Predictions of a model fitted to DFT for possibly hypothetical materials.

| Compound | Symmetry | Case | Functional | Remark | Result |
|---|---|---|---|---|---|
| Li2BeGe(100) surface | F-43m | from the bulk band edges | ML-HSE06 hybrid DFT | - | ionization potential 2.82 eV |
| elemental tin | I4/mmm | Si at infinite dilution | ML-r2SCAN meta-GGA | - | heat of solution from its element 1.04 eV |
| amorphous Er0.5Si0.5O1.07N0.46/GaN interface | - | - | ML-r2SCAN with hybrid band edges | a learned potential made the glass; this method failed a lab check; 4f levels left out | electron barrier 2.17 eV |
| potassium tetrafluoridobromate(III) | P4/nmm | (001)-oriented surface | ML-r2SCAN meta-GGA | - | ionization potential 7.10 eV |